Calculated results with some random noise added

We ran approximate r2SCAN on Co in interstitial configuration in the +3 charge state in YF3 (Pnma) (orthorhombic) (remark: At the highest saddle the closed shell isn't the lowest electronic state; If the spin changes on the way, to 4 unpaired electrons, the barrier in r2SCAN could be as low as 2.11 eV; If the spin changes on the way, to 4 unpaired electrons, the barrier in HSE06 could be as low as 1.87 eV; If the spin changes on the way, to 2 unpaired electrons, the barrier in r2SCAN in the smaller cell could be as low as 2.62 eV) and found that its migration barrier (along [0 1 0]) is 2.89 eV.